Properties predicted by machine learning for materials that may not exist (not simulated directly)

When TiCuP (Fdd2) is calculated with ML-DFT (r2SCAN), the sunlight absorbed by an opaque piece is 46.7 %. We ran ML-DFT (r2SCAN) on Yb9HfZn35 (F-43m, no. 216) and found that its sunlight absorbed by an opaque piece is 31.3 %. We ran ML-DFT (r2SCAN) on Al5N4 (P-3m1) and found that its sunlight absorbed by an opaque piece is 67.0 %. When CaMg3Zn8 (P3m1, no. 156) is calculated with ML-DFT (r2SCAN), the sunlight absorbed by an opaque piece is 24.3 %.